Values estimated by a neural network for known or invented materials (not first-principles results):

formula & space group & functional & enthalpy of formation [eV atom⁻¹] \\
\hline
tetragonal Sr$_{2}$Pt$_{4}$Zn$_{3}$Ge & P$\bar{4}$m2, no. 115 & ML-r2SCAN & -0.76 \\
triclinic Be$_{4}$BO$_{4}$N & P$\bar{1}$, no. 2 & ML-r2SCAN & -2.53 \\